Machine-learning estimates, not calculations

Sc2O3, vacancy-mediated Re_Sc (V_Sc partner), q = -1, bixbyite / ML-estimated r2SCAN / kinetic barrier to long-range diffusion 3.42 eV
wurtzite GaN, diffusing As interstitials in the +1 charge state / ML-estimated HSE06 / energy barrier for diffusion (excluding formation) 1.28 eV
3C-SiC, Mg on C moving with a neighbouring V_C in charge state -3 / ML-HSE06 / energy barrier for diffusion (excluding formation) 4.45 eV
WS2 in P63/mmc, Sb interstitial, q = 0, bulk 2H / ML-estimated HSE06 / migration barrier 0.97 eV
Si2N2O in Cmc21, Fe atom at an interstitial site carrying total charge +1, orthorhombic / ML-r2SCAN / migration enthalpy 0.47 eV
W, H substituting W and migrating via a W vacancy, bcc / surrogate r2SCAN / migration energy 1.19 eV
In2O3 in Ia-3, manganese migration by the interstitial mechanism, bixbyite, charge 0 / estimated HSE06 / migration energy 0.63 eV
Ta in Im-3m, Sr on Ta moving with a neighbouring V_Ta, bcc / ML-estimated r2SCAN / hopping barrier for long-range diffusion 1.34 eV
rock-salt TiC, C-site Ga with an adjacent C vacancy / estimated r2SCAN / hopping barrier for long-range diffusion 4.63 eV
ZnO in P63mc, Ru migration by the interstitial mechanism, wurtzite, charge +2 / surrogate r2SCAN / activation energy for migration 1.31 eV
SiO2 in P3221, migration of interstitial hydrogen, α-quartz, charge +1 / ML-r2SCAN / hopping barrier for long-range diffusion 0.54 eV
zircon, ZrSiO4, Ta_i with charge +1 / ML-estimated r2SCAN / energy barrier for diffusion (excluding formation) 0.68 eV